Neural-network predictions for possibly hypothetical materials.

At the ML-r2SCAN level, tetragonal ordered Mg<sub>0.2</sub>Zn<sub>0.8</sub>In [P4/mmm] shows a R(633 nm) of 86.5 %.
According to ML-r2SCAN, orthorhombic LaAlGa<sub>4</sub> [Cmcm] has a R(633 nm) of 73.1 %.
According to ML-r2SCAN, tetragonal CaScZr<sub>2</sub>Sb<sub>2</sub> [I4mm] has a R(633 nm) of 41.8 %.
According to ML-r2SCAN, rhombohedral AgPo<sub>4</sub>S<sub>8</sub> [R-3m] has a R(633 nm) of 40.5 %.
At the ML-r2SCAN level, tetragonal YCu<sub>4</sub>Si<sub>3</sub> [P4/mmm] shows a R(633 nm) of 50.3 %.
According to ML-r2SCAN, Np3ScTe4 [Cmmm] has a R(633 nm) of 31.5 %.
At the ML-r2SCAN level, monoclinic Ca<sub>2</sub>Zr<sub>3</sub>Ge<sub>2</sub> [C2/m] shows a R(633 nm) of 48.7 %.
According to ML-r2SCAN, tetragonal Y<sub>2</sub>Rh<sub>3</sub>IrSi<sub>4</sub> [P-4m2] has a R(633 nm) of 51.7 %.
According to ML-r2SCAN, triclinic Ni<sub>2</sub>AuZn<sub>9</sub> [P-1] has a R(633 nm) of 61.8 %.
According to ML-r2SCAN, YSn4 [Imma] has a R(633 nm) of 74.5 %.
At the ML-r2SCAN level, La2Ag4Ga3Sn [P-4m2] shows a R(633 nm) of 57.7 %.
At the ML-r2SCAN level, hexagonal Th<sub>7</sub>Ni<sub>3</sub> [P6<sub>3</sub>mc] shows a R(633 nm) of 72.3 %.